Estimates for ideal, clean interfaces

When P6/mmm YGa2(10-11) on P-3m1 PtTe2(0001) is calculated with ML-predicted r²SCAN+rVV10, the work of separation is 0.9 J/m². When Im-3m Fe(110) on R-3m Ba3As2O8(01-12) is calculated with ML-predicted r²SCAN+rVV10 (remark: this method failed a lab check: work of separation), the work of separation is 0.8 J/m². When a film of D022 NbGa3(112) on orthorhombic Ru5Si3(010) is calculated with ML-predicted r²SCAN+rVV10, the work of separation is 3.6 J/m². When a film of MAX-phase V2GaC(0001) on hexagonal TaS2(0001) is calculated with ML-predicted r²SCAN+rVV10, the work of separation is 3.3 J/m². When a film of bcc Li(100) on tetragonal CuAl2(110) is calculated with ML-predicted r²SCAN+rVV10, the work of separation is 1.9 J/m². When a film of β-Mo2N(001) on tetragonal MgH2(100) is calculated with ML-predicted r²SCAN+rVV10 (remark: this method failed a lab check: work of separation), the work of separation is 2.4 J/m². When P-62m TaN(11-20) on P4/mmm NbRu(101) is calculated with ML-predicted r²SCAN+rVV10, the work of separation is 4 J/m². We ran ML-predicted r²SCAN+rVV10 on a film of hexagonal NbSi2(10-10) on D03 LaMg3(111) and found that its work of separation is 2.8 J/m². When a film of orthorhombic Pt2Ge3(201) on anti-Ruddlesden–Popper Ca4Bi2O(001) is calculated with ML-predicted r²SCAN+rVV10 (remark: this method failed a lab check: work of separation), the work of separation is 1.1 J/m². When a film of monoclinic TiO(201) on cubic VN(100) is calculated with ML-predicted r²SCAN+rVV10, the work of separation is 2.6 J/m². We ran ML-predicted r²SCAN+rVV10 on a film of monoclinic Ga2O3(100) on trigonal Te(10-10) and found that its work of separation is 0.3 J/m². We ran ML-predicted r²SCAN+rVV10 on a film of tetragonal FePd(001) on tetragonal BaMoO4(112) (remark: this method failed a lab check: work of separation) and found that its work of separation is 1.3 J/m².